Estimates for ideal, clean interfaces

Q: What does ML-r²SCAN+rVV10 give for a ScPt(111) (Pm-3m)/Ir(110) (Fm-3m) stack?
A: The separation work is 4.8 J/m².

Task: estimate the ML-r²SCAN+rVV10 result for a La(0001) (P63/mmc)/CaCd2As2(0001) (P-3m1) stack (remark: this method failed a lab check: work of separation).
Answer: separation work 1.8 J/m²

Task: estimate the ML-r²SCAN+rVV10 result for a TaNi3(100) (Pmmn)/Ca3SnO(110) (Pm-3m) stack (remark: this method failed a lab check: work of separation).
Answer: separation work 1.7 J/m²

Task: estimate the ML-r²SCAN+rVV10 result for AgMg(110) on MoN-ended MoN(11−20) (δ-MoN structure) (remark: this method has passed no lab check, and failed one on pairs that react).
Answer: ideal work of separation (W_sep) 2.3 J/m²

Task: estimate the ML-r²SCAN+rVV10 result for an IrO2(101) (P42/mnm)/InTe(100) (Fm-3m) stack.
Answer: separation work 1.4 J/m²

Task: estimate the ML-r²SCAN+rVV10 result for a Pt2Si(101) (I4/mmm)/Ru5Si3(110) (Pbam) stack.
Answer: separation work 3.4 J/m²

Q: What does ML-r²SCAN+rVV10 give for I4/mmm In(110) on Im-3m W(111)?
A: The separation work is 3.1 J/m².

Task: estimate the ML-r²SCAN+rVV10 result for a Nb(110) (Im-3m)/Ni2Ge(001) (Pnma) stack.
Answer: separation work 4.3 J/m²

Task: estimate the ML-r²SCAN+rVV10 result for a W2C(111) (Pbcn)/V3S(101) (I-42m) stack.
Answer: separation work 4.5 J/m²

Q: What does ML-r²SCAN+rVV10 give for a CuGaSe2(110) (I-42d)/InGaP2(100) (P-4m2) [zincblende (110)] stack?
A: The separation work is 1.4 J/m².

Task: estimate the ML-r²SCAN+rVV10 result for a La(111) (Fm-3m)/In(101) (I4/mmm) stack.
Answer: separation work 2.1 J/m²

Q: What does ML-r²SCAN+rVV10 give for P6/mmm FeSn(0001) on P213 CoSi(111)?
A: The separation work is 3.6 J/m².